Values estimated by a neural network for materials that may not exist.

crystal & theory & remark & Young's modulus [GPa] \\
\hline
amorphous 60Ta2O5–40PbO (mol%) & ML-r2SCAN+rVV10 & a learned potential made the glass & 66 \\
amorphous In26Te74 & ML-r2SCAN+rVV10 & a learned potential made the glass & 22.8 \\
amorphous C57Si37B6 (mass density 2.400 g cm⁻³) & ML-r2SCAN+rVV10 & a learned potential made the glass & 219 \\
amorphous Si0.58Ca0.42O0.807N0.516 & ML-r2SCAN+rVV10 & a learned potential made the glass & 104 \\
amorphous Si83Ti13O4 (mass density 2.511 g cm⁻³) & ML-r2SCAN+rVV10 & a learned potential made the glass & 127 \\
amorphous 76.2ZrO2–10.5Nb2O5–13.3SiO2 (mol%) & ML-r2SCAN+rVV10 & a learned potential made the glass & 118 \\
amorphous Si94Mg6 oxynitride with 72% N & ML-r2SCAN+rVV10 & a learned potential made the glass & 206 \\
amorphous 51.9SiO2–21.5B2O3–17Al2O3–9.6Na2O (mol%) & ML-r2SCAN+rVV10 & a learned potential made the glass & 53 \\